Surrogate-model predictions

Compound  Symmetry  Case  Functional  Binding energy evaluated at the valence band's top [eV]
α-quartz SiO2  P3221  vacancy of Si next to interstitial H  surrogate HSE06  1.47